Estimated by a model fitted to DFT

At the surrogate r2SCAN+rVV10 level, fcc Co(100) grown on hexagonal MgB2(10-10) shows a work of separation of 5.4 J/m². At the surrogate r2SCAN+rVV10 level, P63/mmc Ti(0001) on Pm-3n Mo3Ge(110) shows a work of separation of 5.36 J/m². According to surrogate r2SCAN+rVV10, the RuAl(110)–anti-CdI2-type Nb2C(01−12) interface (remark: this method has passed no lab check, and failed one on pairs that react) has a work of separation of 3.77 J/m². According to surrogate r2SCAN+rVV10, orthorhombic Ca3SiO(110) grown on rhombohedral Al4C3(0001) has a work of separation of 0.98 J/m². According to surrogate r2SCAN+rVV10, trigonal BaMg2As2(0001) grown on rhombohedral Sr3P2O8(0001) has a work of separation of 0.65 J/m². At the surrogate r2SCAN+rVV10 level, orthorhombic Cu3Ge(100) grown on MAX-phase Ti2AlN(0001) shows a work of separation of 4.1 J/m². At the surrogate r2SCAN+rVV10 level, hexagonal NdGa2(0001) grown on trigonal Ag2BaS2(0001) (remark: this method failed a lab check: work of separation) shows a work of separation of 1.95 J/m². At the surrogate r2SCAN+rVV10 level, monoclinic Te2O5(001) grown on trigonal SnS2(0001) shows a work of separation of 0.18 J/m².